Machine-learning estimates (not calculations).

Sr3Tm2O6 (I4/mmm), neutral strontium vacancy defect, μ_Sr at the Sr-rich limit / ML-r2SCAN / defect formation energy 7.47 eV
Sc9HfIn2 (P4/mmm), neutral scandium vacancy defect, μ_Sc at the Sc-rich limit / ML-r2SCAN / defect formation energy 1.39 eV
Zr6Ge3Mo4N9 (F-43m), neutral N vacancy, N-rich / ML-r2SCANh / defect formation energy 1.05 eV
SrIr4Bi6 (I-42m), neutral iridium vacancy defect, μ_Ir at the Ir-rich limit / ML-r2SCAN / defect formation energy 0.08 eV